# Neural-network predictions for known or invented materials (not simulated directly)

Calculations on amorphous Si67Al24Nb9 oxide with ML-r²SCAN+rVV10 (remark: a learned potential made the glass) yield a Young's modulus of 70 GPa.